# Values estimated by a neural network for real and hypothetical materials

With ML-DFT-r2SCAN, we obtain for non-crystalline SiO₂–La₂O₃ (87 mol% SiO₂, 13 mol% La₂O₃) (remark: a learned potential made the glass) a formation energy of -3.10 eV/atom. With ML-DFT-HSE06, we obtain for vanadium replacing Sr in RbSr₂(HPO₄)(PO₄) [P-1] (remark: further charges may be stable) a transition level above valence band (+1/0) of 3.25 eV. Calculations on LiBaB₃S₆ [Cc] with ML-DFT-r2SCAN (remark: without LO-TO splitting) yield a highest zone-center phonon of 980 cm⁻¹. With ML-DFT-PBEsol, we obtain for TiCuB [Cmcm] a formation energy of -0.62 eV per atom. With ML-r²SCAN+rVV10, we obtain for the orthorhombic CaZrO₃ (001)/cubic GaSb (110) interface (remark: this method failed a lab check) a work of separation of 0.92 J/m². Calculations on the (211) surface of RbZnF3 [Pm-3m] (from the bulk band edges) with ML-DFT-HSE06 yield an ionization energy of 8.88 eV. With ML-DFT-r2SCAN, we obtain for the (110) surface of LiSb3O8 [C2/c] an ionization energy of 7.89 eV. Calculations on Mn2GaAlSe2O2 [C2] with ML-DFT-r2SCAN yield a static dielectric constant of 11.6. Calculations on TlCu₂Te₃ [Cc] with ML-r²SCAN+rVV10 yield a formation energy of -0.10 eV per atom. Calculations on a Th₁₀Ge₃Bi₃(10-10) slab [P-62m] with ML-DFT-r2SCAN yield a work function of 3.57 eV. Calculations on the (100) surface of PbTa2O6 [P42/mnm] (from the bulk band edges) with ML-DFT-r2SCAN yield an ionization energy of 6.24 eV. With ML-revTPSS, we obtain for Ag2ScGaTe4 [I-4] an estimated band gap of 1.06 eV. With ML-r²SCAN+U, we obtain for AgCr(SeO₃)₂ [Pna2₁] (remark: without LO-TO splitting) a highest zone-center phonon of 854 cm⁻¹. Calculations on amorphous Pb56Ni44 oxide with ML-r²SCAN+rVV10 (remark: a learned potential made the glass) yield a density of 7.78 g/cm³. Calculations on Bi₂Cr(PO₄)₃ [I4/mmm] with ML-r²SCAN+U yield a hole mass of 4.0 m_e. With ML-DFT-r2SCAN, we obtain for Mg₈ZnSn₃Sb₄P₆ [C2] (temperature: 300) a mean lattice thermal conductivity with one isotope of each element at 300 K by the Boltzmann equation in r2SCAN of 4.9 W/(m K).